- CoWO3Br2 in Cmcm: ML-r²SCAN+U minimum lattice thermal conductivity 0.588 W/(m K)
- SrAl2O4 in #70: ML-r2SCAN meta-GGA minimum lattice thermal conductivity 1.35 W/(m K)
- Ni3Cu in #187: ML-r2SCAN meta-GGA (remark: probably metallic, and in good metals electrons carry most of the heat) minimum lattice thermal conductivity 1.36 W/(m K)
- ZrTi7Ge4Bi4 in #194: ML-r2SCAN meta-GGA (remark: probably metallic, and in good metals electrons carry most of the heat) minimum lattice thermal conductivity 0.746 W/(m K)
- Hf3In2N2 in #166: ML-r2SCAN meta-GGA (remark: probably metallic, and in good metals electrons carry most of the heat) minimum lattice thermal conductivity 0.815 W/(m K)
- Ta2Cu3Zn in #123: ML-r2SCAN meta-GGA (remark: probably metallic, and in good metals electrons carry most of the heat) minimum lattice thermal conductivity 0.85 W/(m K)
- La3Ni7 in #12: ML-r2SCAN meta-GGA (remark: probably metallic, and in good metals electrons carry most of the heat) minimum lattice thermal conductivity 0.683 W/(m K)
- Sn3SbAs in P21/m: ML-r²SCAN+rVV10 (remark: probably metallic, and in good metals electrons carry most of the heat) minimum lattice thermal conductivity 0.434 W/(m K)
- Mg5Zn4 in #139: ML-r2SCAN meta-GGA (remark: probably metallic, and in good metals electrons carry most of the heat) minimum lattice thermal conductivity 0.704 W/(m K)
- Y3AlIn in #12: ML-r2SCAN meta-GGA (remark: probably metallic, and in good metals electrons carry most of the heat) minimum lattice thermal conductivity 0.586 W/(m K)
- Zn4CoAu2 in #12: ML-r2SCAN meta-GGA (remark: probably metallic, and in good metals electrons carry most of the heat) minimum lattice thermal conductivity 0.659 W/(m K)
- Fr3OBr in Pnma: ML-r²SCAN+rVV10 minimum lattice thermal conductivity 0.207 W/(m K)